# Values estimated by a neural network for possibly hypothetical materials (not calculations)

With ML-r²SCAN, we obtain for the (2 1 1) face of ScZr2Mn2 (P4/mbm) a work function of 3.50 eV.
Calculations on Ra3V4SO15 (P4/mnc) with ML-r²SCAN yield a predicted band-gap energy of 2.89 eV.
With ML-HSE, we obtain for Li4SrCu3F12 (Im-3) an electronic dielectric constant of 2.29.
With ML-r2SCAN+rVV10, we obtain for monolayer WSSe (Se side down) on NiSi2(110) an unrelaxed work of separation W_sep of 0.36 J m-2.
With ML-r2SCAN+rVV10 with HSE06 band edges, we obtain for Ir(001) on YVO4(100) (zircon structure) a φ_Bn of 0.77 eV.
Calculations on CaPtO3(110) [Cmcm] covered by BiPO4(10-10) [P3_121] with ML-r2SCAN+rVV10 with HSE06 band edges yield a VBM of BiPO4 relative to CaPtO3 of -1.56 eV.
Calculations on a V_O^0 center in Mn4GaFeRu2O12 (Cmme) (μ_O at the O-rich limit) with ML-r²SCAN yield an E_form of 3.52 eV.
Calculations on a Cu3Al(100) [Pmmn] contact on Sc4C3(110) [I-43d] with ML-r2SCAN+rVV10 with HSE06 band edges (remark: this method failed a lab check) yield a φ_Bn of 0.85 eV.